Estimated by a model fitted to DFT

1. NbTe2(20-1) covered by Ho(0001): ML-estimated r²SCAN+rVV10 ideal work of separation 2.08 J/m²
2. CoAl(110) on a B-terminated ScB2(11−21) (aluminium diboride type) substrate: ML-estimated r²SCAN+rVV10 (remark: this method has passed no lab check, and failed one on pairs that react) ideal work of separation 4.1 J/m²
3. CaGa4O7(100) covered by AlTaO4(001): ML-estimated r²SCAN+rVV10 ideal work of separation 1.81 J/m²
4. hexagonal Co(10-10) covered by AuSn(0001): ML-estimated r²SCAN+rVV10 ideal work of separation 2.7 J/m²
5. rhombohedral MoS2(0001) covered by NbSe3(001): ML-estimated r²SCAN+rVV10 (remark: this method failed a lab check: work of separation) ideal work of separation 0.32 J/m²
6. P63/mmc AgAlO2(10-10) on Ima2 Ba2In2O5(100): ML-estimated r²SCAN+rVV10 ideal work of separation 1.31 J/m²
7. Os(0001) on a Ta-terminated TaN(0001) (ε-TaN structure) substrate: ML-estimated r²SCAN+rVV10 (remark: this method has passed no lab check, and failed one on pairs that react) ideal work of separation 6.62 J/m²
8. Ca2Pt3O8(0001) covered by CoSn2(100): ML-estimated r²SCAN+rVV10 (remark: this method failed a lab check: work of separation) ideal work of separation 1.08 J/m²
9. Zn(0001) covered by Hf(0001): ML-estimated r²SCAN+rVV10 ideal work of separation 2.92 J/m²
10. Ca(001) on Sr2TiO4(001) (K2NiF4 structure): ML-estimated r²SCAN+rVV10 (remark: this method failed a lab check: a work of adhesion's change between two substrates) ideal work of separation 0.76 J/m²
11. Fm-3m SnF3(100) on I-42d MgSiAs2(101): ML-estimated r²SCAN+rVV10 ideal work of separation 0.85 J/m²
12. hexagonal NbN(10-10) covered by Nb3Pt(110): ML-estimated r²SCAN+rVV10 ideal work of separation 4.23 J/m²
13. Im-3m Ra(110) on Pm-3n V3Si(110): ML-estimated r²SCAN+rVV10 ideal work of separation 1.73 J/m²
14. CuAu(101) on BeO(11−20) (wurtzite structure): ML-estimated r²SCAN+rVV10 (remark: this method failed a lab check: a work of adhesion's change between two substrates) ideal work of separation 0.65 J/m²
15. tetragonal YSi2(101) covered by LaH2(110): ML-estimated r²SCAN+rVV10 ideal work of separation 1.49 J/m²
16. YMg(110) covered by PtGe(001): ML-estimated r²SCAN+rVV10 ideal work of separation 2.8 J/m²
17. Fm-3m KI(100) on I41/a BaWO4(001): ML-estimated r²SCAN+rVV10 ideal work of separation 0.3 J/m²
18. fcc Co(110) covered by LaZn(110): ML-estimated r²SCAN+rVV10 ideal work of separation 3.16 J/m²
19. MnPd(110) covered by YPd3(100): ML-estimated r²SCAN+rVV10 ideal work of separation 3.38 J/m²
20. BaF2(111) covered by SrCl2(111): ML-estimated r²SCAN+rVV10 ideal work of separation 0.43 J/m²
21. HfW2(100) covered by ZrW2(100): ML-estimated r²SCAN+rVV10 ideal work of separation 7.5 J/m²
22. P21/c LaVO4(010) on Pnnm CaBr2(100): ML-estimated r²SCAN+rVV10 ideal work of separation 0.56 J/m²
23. R-3c Ga2O3(01-12) on F-43m BeS(110): ML-estimated r²SCAN+rVV10 ideal work of separation 1.6 J/m²
24. RbLaO2(0001) covered by bcc W(100): ML-estimated r²SCAN+rVV10 (remark: this method failed a lab check: work of separation) ideal work of separation 0.35 J/m²
25. SrSb2O6(11-20) covered by MgF2(101): ML-estimated r²SCAN+rVV10 ideal work of separation 0.96 J/m²
26. Pr2O2Te(101) covered by HfTe5(010): ML-estimated r²SCAN+rVV10 (remark: this method failed a lab check: work of separation) ideal work of separation 0.5 J/m²
27. SrCaGe(001) covered by monoclinic MoO2(100): ML-estimated r²SCAN+rVV10 (remark: this method failed a lab check: work of separation) ideal work of separation 1.23 J/m²
28. RbH(110) covered by NbB(111): ML-estimated r²SCAN+rVV10 (remark: this method failed a lab check: work of separation) ideal work of separation 1.09 J/m²
29. Cs2PtC2(11-20) covered by GeAsSe(001): ML-estimated r²SCAN+rVV10 ideal work of separation 0.57 J/m²
30. Fm-3m Pt(110) on Pnma BaSi2O5(100): ML-estimated r²SCAN+rVV10 (remark: this method failed a lab check: work of separation) ideal work of separation 0.72 J/m²
31. LaCuO2(01-12) covered by WC(10-11): ML-estimated r²SCAN+rVV10 (remark: this method failed a lab check: work of separation) ideal work of separation 2.04 J/m²
32. cubic CdS(100) covered by MnAs(10-10): ML-estimated r²SCAN+rVV10 (remark: this method failed a lab check: work of separation) ideal work of separation 1.26 J/m²